Estimates from a network trained on simulations:

[ML-r2SCAN] SmFe2Co2B (space group Cmm2): compression modulus = 146 GPa
[ML-HSE06] actinium praseodymium oxide (AcPrO3) (space group Pnma, no. 62) (remark: 4f levels left out): estimated bandgap = 5.53 eV